Within ML-r2SCAN meta-GGA, La2V2TeSeO12 in P312 is found to have an electron density of states mass of 7.2 m_e.
Within ML-r2SCAN+rVV10, C15F10ClN3O5 in P-1, no. 2 is found to have an electron density of states mass of 8.1 m_e.
BaMgAsH in P3m1, no. 156 was studied in ML-r2SCAN meta-GGA, where its electron density of states mass equals 1.39 m_e.
Within ML-r2SCAN+U+rVV10, Pb4H17MnN3O10S in P-1 is found to have an electron density of states mass of 0.99 m_e.